Approximate values from a learned model for materials that may not exist (not first-principles results).

C₁₈H₈Ag₃Se₃O₃ (No. 15) by ML-r2SCAN+rVV10 => valence-band hole effective mass 2.76 mₑ
strontium calcium bismuth oxide Sr₄Ca₂Bi₆O₂₁ (No. 6) by ML-r2SCAN => valence-band hole effective mass 4.4 mₑ
S2O6I2F2 (P212121) by ML-r2SCAN+rVV10 => valence-band hole effective mass 4.0 mₑ
Sr2ZnI6 (P21/c) by ML-r2SCAN => valence-band hole effective mass 2.62 mₑ
magnesium gallium aluminum selenide MgGaAlSe₄ (No. 82) by ML-r2SCAN+rVV10 => valence-band hole effective mass 1.35 mₑ
barium calcium copper oxide BaCaCu₂O₄ (No. 123) by ML-r2SCAN+U => valence-band hole effective mass 0.61 mₑ
Sc4SiGeO8F4 (Pnma) by ML-r2SCAN => valence-band hole effective mass 4.0 mₑ
calcium zinc uranium oxide CaZnUO₅ (No. 15) by ML-r2SCAN => valence-band hole effective mass 2.30 mₑ
CuTa2O6 (P-1) by ML-r2SCAN => valence-band hole effective mass 6.0 mₑ
Y3TeBr7 (P3m1) by ML-r2SCAN+rVV10 => valence-band hole effective mass 2.24 mₑ
rubidium copper cadmium sulfide RbCuCdS₂ (No. 67) by ML-r2SCAN+rVV10 => valence-band hole effective mass 1.24 mₑ
Li2PbSnCl6 (I212121) by ML-r2SCAN+rVV10 => valence-band hole effective mass 1.53 mₑ
C₆H₆CdClNO₃ (No. 2) by ML-r2SCAN+rVV10 => valence-band hole effective mass 7.4 mₑ
BaBe2(AsO4)2 (R-3) by ML-r2SCAN+U => valence-band hole effective mass 4.5 mₑ
Sr₆Rh₂AsBr₃ (No. 186) by ML-r2SCAN+rVV10 => valence-band hole effective mass 3.7 mₑ
IrSi29N40 (P1) by ML-r2SCAN => valence-band hole effective mass 6.5 mₑ
Na4ZnAlSi4O12Cl (I-4) by ML-r2SCAN => valence-band hole effective mass 17.7 mₑ
LiHSO₄ (No. 14) by ML-r2SCAN+rVV10 => valence-band hole effective mass 13.6 mₑ
sodium beryllium oxide Na₂Be₂O₃ (No. 96) by ML-r2SCAN => valence-band hole effective mass 5.0 mₑ
Zr3In5GaSe6S7 (P2) by ML-HSE06 with spin-orbit coupling where it matters, averaged at 300 K, over all directions => average effective mass of holes with the HSE06 hybrid functional 1.01 mₑ
C₁₁H₁₁NO₄S (No. 2) by ML-r2SCAN+rVV10 => valence-band hole effective mass 8.5 mₑ
SiPbSeS (No. 2) by ML-r2SCAN+rVV10 => valence-band hole effective mass 0.55 mₑ
CrAsSe3 (Pnma) by ML-r2SCAN+rVV10 => valence-band hole effective mass 1.02 mₑ
K₆Y₂Mg₃C₆Br₁₆ (No. 143) by ML-r2SCAN+rVV10 => valence-band hole effective mass 6.8 mₑ
GaAl7O12 (R-3) by ML-r2SCAN => valence-band hole effective mass 4.0 mₑ
CeSb₂As₆ (No. 84) by ML-r2SCAN+rVV10 => valence-band hole effective mass 1.27 mₑ
CsRh(SeO₄)₂ (No. 99) by ML-r2SCAN => valence-band hole effective mass 5.1 mₑ
strontium oxide SrO₃ (No. 14) by ML-r2SCAN => valence-band hole effective mass 4.3 mₑ
Sn₂Br₃Cl (No. 12) by ML-r2SCAN+rVV10 => valence-band hole effective mass 1.33 mₑ
magnesium selenide Mg₃Se₄ (No. 12) by ML-HSE06 => valence-band hole effective mass 0.75 mₑ
H20C23N9Cl (C2) by ML-r2SCAN+rVV10 => valence-band hole effective mass 9.6 mₑ
NaAgPbF6 (P-31c) by ML-r2SCAN => valence-band hole effective mass 8.9 mₑ